# Properties predicted by machine learning for materials that may not exist (not simulated directly)

* amorphous Si$_{0.47}$Al$_{0.38}$B$_{0.15}$O$_{1.02}$N$_{0.48}$: ML-r2SCAN+rVV10 (remark: a learned potential made the glass) formation energy -2.31 eV/atom